A machine-learned model estimated all of the following values to approximate the stated functional; they are not calculations or measurements. Some random noise has been added.

For the binding energy (neutral pair relative to its separate neutral parts, positive if bound) of the nearest-neighbour configuration of interstitial B and a single P atom replacing Ge in SiGe, ordered as zinc blende (the real alloy is random), surrogate HSE06 yields 1.8 eV.
Result for one Na atom in place of a host Sn atom and Cl occupying one O site on neighbouring sites in rutile SnO2, surrogate HSE06 level, neutral complex binding energy: about 4.4 eV.
Based on surrogate HSE06, the neutral complex binding energy for a defect pair in SnO2 with Pd on the Sn sublattice next to an extra Zr atom between lattice sites is estimated at 4.4 eV.
Q: What is the surrogate HSE06 cumulative binding energy for the BSe2V complex in Ge (remark: all defects neutral)? A: 4.6 eV.
For the Zr adatom in the first coordination shell of an adsorbed Li atom in monolayer WSe2, the complex binding energy (sum of the two neutral formation energies minus that of the neutral pair) expected from surrogate HSE06 is 2.23 eV.
We consider the Li_i defect at the interface that Si(111) forms with Zr2Si (remark: an idealized interface), for which the surrogate r2SCAN segregation energy (minimum dopant energy over interface sites minus its energy within the semiconductor) is -0.27 eV.
Surrogate r2SCAN predicts the dopant segregation energy for the Zr interstitial at the buried interface of Ti2Ga3-covered Si(111) (remark: an idealized interface) to be -2.27 eV.
The short answer is that the surrogate HSE06 pair binding energy (neutral charge states, negative if unbound) for the nearest-neighbour pair of the B-on-Si substitution and Br at a site normally held by Si in SiGe (F-43m) is 1.5 eV.
Method: surrogate HSE06; property: defect-pair binding energy; structure: the first-neighbour pair formed by Te at a site normally held by O and an extra Nb atom between lattice sites in θ-Al2O3 (remark: all defects neutral); value: about 0.7 eV.
This section concerns the Ag interstitial and one C atom in place of a host O atom side by side in In2O3 (Ia-3), whose neutral-pair binding energy in surrogate HSE06 is about 1.08 eV.
Using surrogate HSE06, we find that the pair stabilization energy (energy saved by combining two neutral defects into a neutral complex) for the H_Se substitutional defect and Si on the Se sublattice side by side in WSe2 (P63/mmc) is 0.74 eV.
As for Bi(0001) on Nb2O5(111) (B-type pentoxide structure) with a sheet density of 1.3e15 C atoms per cm² between them (remark: not checked against measurements), the relaxed work of separation (cost per unit area of detaching the film, with the impurity on the more favourable face) with surrogate r2SCAN comes out at 0.0 J/m2.
If you need the segregation energy (negative when the best interface site is more stable than a site inside the semiconductor) for the S-on-Si substitution at the interface that SiGe3(001) forms with amorphous Y0.9Hf0.1O1.55 (remark: an idealized interface; a learned potential made the glass), surrogate r2SCAN gives -1.0 eV.
Surrogate HSE06 predicts the total association energy (energy released when the vacancy and all dopants come together, all species neutral) for a dopant-vacancy complex of composition CSbV in Si (Fd-3m) to be 2.4 eV.
Note on an interface holding S at 5.2 atoms per nm² between TiN(001) and α-MoB-type MoB(112) (remark: this method has passed no lab check, and failed one on pairs that react): work of separation (relaxed separated slabs minus the joined interface, per unit area, with the impurity on its preferred side) with surrogate r2SCAN+rVV10 is 0.94 J/m2.
Here the segregation energy per atom (most stable interface position minus a position inside the semiconductor) for the Mo_i defect at the boundary between SiGe(110) and a film of Mg (remark: an idealized interface) is given by surrogate r2SCAN as -1.6 eV.
